Calculated results with some random noise added

According to approximate HSE, La on Hf's site next to Sc on Hf's site in HfO2 (space group Pca21) (remark: the host may rearrange around La_Hf–Sc_Hf(0)) has a pair binding energy (energy cost of separating the pair) for neutral defects of 1.45 eV.